Approximate values: calculated results with some random noise added.

If approximate r2SCAN is used for Sc in place of Al or Ga at the interface of Al0.25Ga0.75As on GaAs(001) (1.56×10¹⁴ per cm²), the resulting segregation energy E_seg from the GaAs interior is about -0.05 eV.
The binding energy (> 0 is attractive) for neutral defects obtained with approximate HSE06 for the Ge–S complex (Ge_C–S_C) in cubic diamond (C) is about 0.0 eV.
For a system consisting of the Sn–Ti complex (Sn_Hf–Ti_Hf) in monoclinic HfO2 (P21/c), the approximate PBE0 binding energy (> 0 is attractive) for Sn_Hf^{×} + Ti_Hf^{×} ⇌ (Sn_Hf-Ti_Hf)^{×} is -0.36 eV.
Going by approximate HSE06, the binding energy (> 0 is attractive) for neutral defects for the Al–La complex (Al_Hf–La_Hf) in HfO4Zr (Pc, chemically ordered alloy) (remark: the host may rearrange around Al_Hf–La_Hf(0)) should be 1.9 eV.
If you need the E_seg relative to the bulk for the sulfur dopant replacing germanium at site 7 of plane 1, next to 3 Ti, 2 Ge and 1 Si atoms, in an amorphous Ti0.50(Si,Ge)0.50 contact to Si0.5Ge0.5 (wide sample 3), approximate HSE06 + SOC gives -2.2 eV.
Entry for B in place of Al or Ga at the interface of AlN on GaN(0001) (0.71×10¹⁴ per cm²): approximate r2SCAN segregation energy E_seg from the AlN interior = about -0.56 eV.
With the approximate r2SCAN functional, the metastable ε(7-/6-) − E_v for the W–vacancy complex (W_Hf–V_Hf) in HfO4Zr (Pc, chemically ordered alloy) (remark: some electrons of W_Hf–v_Hf(-7) may be the host's own; W_Hf–v_Hf(-7) may not be converged; W_Hf–v_Hf can rearrange into a lower defect; a level of W_Hf–v_Hf may be missing) works out to about 4.73 eV.
As for Cl_i at the Ge/Si(111) heterointerface (1.95×10¹⁴ atoms/cm²) (remark: another sort of site lies lower), the solute segregation energy ΔE_seg referenced to a bulk-like site in Si with approximate HSE06 comes out at -0.3 eV.
Approximate r2SCAN | Ge migration by the vacancy mechanism in ZrO2 (P21/c, monoclinic, on Zr's site, paired with a vacancy of Zr, charge -4) | highest TS energy among impurity hops | about 2.4 eV
In the case of a-Ti0.50Si0.50/Si contact sample #8 with Si-site As in the film (site #13, neighbors 6 × Ti, 1 × Si), the electron barrier height shift from approximate r2SCAN (VASP, relaxed) is about -0.01 eV.
The approximate r2SCAN solute energy relative to the main interface site (substituted for Ga, second atomic layer on the In0.5Ga0.5P side) for an interfacial Sc impurity occupying the Al, Ga or In site in the In0.5Al0.5P-on-In0.5Ga0.5P(001) heterostructure (1.55×10¹⁴ atoms/cm²) is about 0.01 eV.
Our approximate r2SCAN (VASP, relaxed) estimate of the electron barrier height shift for a-Ti0.50Si0.50/Si contact sample #1 with Si-site S in the film (site #1, neighbors 4 × Ti, 1 × Si) is about 0.1 eV.
In approximate r2SCAN, the unrelaxed work of adhesion associated with a Ca3Co/a-HfSiO4 stack (remark: a learned potential made the glass) is about 2.57 J/m^2.
Going by approximate HSE06, the binding energy (> 0 is attractive) for Al_Si^{×} + Mg_Si^{•} ⇌ (Al_Si-Mg_Si)^{•} for the Al–Mg complex (Al_Si–Mg_Si) in α-quartz O2Si (P3221) (remark: the host may rearrange around Al_Si–Mg_Si(+1); the host may rearrange around Mg_Si(+1); a lower state of Mg_Si(+1) may be missing) should be 2.37 eV.
The φ_Bp that approximate r2SCAN+rVV10 with HSE06 band edges assigns to tetragonal YSi2(001) deposited on RbCl(100) (remark: this method failed a lab check: a barrier's change between two metals on one substrate) is 3.4 eV.
Turning to the boron dopant replacing silicon at site 2 of atomic plane 5 (coordinated by 4 Si) at the interface between silicon and amorphous Ti0.50Si0.50, sample 1, the approximate r2SCAN (VASP, relaxed, cutoff ev: 450) electron barrier height shift amounts to 0.72 eV.
System: the Ga–Ga complex (Ga_Si–Ga_Si) in zinc-blende GeSi (chemically ordered alloy); functional: approximate HSE06; binding energy (> 0 is attractive) for neutral defects: 0.5 eV.
